| crystal | symmetry | functional | result |
|---|---|---|---|
| Co3 V4 | R-3m | ML-r²SCAN | spin polarization at the Fermi level 20 % |
| Am1 Ca1 Pd4 | F-43m | ML-r²SCAN | λ_dip (reflectance) 497 nm |